- (1 1 -1)-oriented monoclinic HfPbO₄ surface [P2/c]: ML-DFT-r2SCAN VBM depth below vacuum 7.1 eV
- zinc (0001)/gallium phosphate (01−12): ML-r2SCAN+rVV10 (remark: this method failed a lab check) interface separation energy 0.5 J/m²
- thallium (0001)/sodium chloride (001): ML-r2SCAN+rVV10 (remark: this method failed a lab check) interface separation energy 0.3 J/m²
- Ca10SiGe3H4Se16 [P21/c]: ML-DFT-HSE06 estimated band gap 2.8 eV
- (1 2 1)-oriented orthorhombic TiB₄ surface [Immm]: ML-r2SCAN+rVV10 workfunction 4.6 eV
- orthorhombic SnBiLiS₄ [Imma]: ML-r2SCAN+rVV10 (remark: without LO-TO splitting) highest optical phonon frequency at Γ 351 cm⁻¹
- GaAs0.0625P0.3125Sb0.625/Al0.9375Ga0.0625As on GaAs(110): ML-HSE06 with spin–orbit coupling (remark: this method failed a lab check) E_c(Al₀.₉₃₇₅Ga₀.₀₆₂₅As) - E_c(GaAs₀.₀₆₂₅P₀.₃₁₂₅Sb₀.₆₂₅) 0.0 eV
- Sc2Au3Zn [P-3m1]: an ML model of the bands' velocities (r2SCAN, with PBEsol's spin-orbit correction) r2SCAN plasma frequency 4.0 eV
- film of a-In₂Sn₂O₇ on indium arsenide: ML-r2SCAN with hybrid band edges (remark: a learned potential made the glass; this method failed a lab check) conduction band offset (barrier for electrons) 0.2 eV
- tetragonal SnMnZn₂Sr [I4mm]: ML-DFT-r2SCAN modulus of rigidity (G) 30 GPa
- triclinic Mo₇Zn₂₉La₂N₃₀ [P1]: ML-DFT-r2SCAN intrinsic resistivity at 300 K 136 μΩ cm
- rhombohedral Zn₆SrZrB₆O₁₈ [R-3], vacancy on the Zn sublattice (VZn): ML-DD-RSH-CAM (remark: further charges may be stable) acceptor ionization energy (0/-) 2.6 eV